Machine-learning estimates, not calculations

Crystal	Space group	Case	Functional	Diffusion barrier [eV]
SiO2	P3221	H interstitial carrying total charge -1, α-quartz	ML-predicted r2SCAN	0.83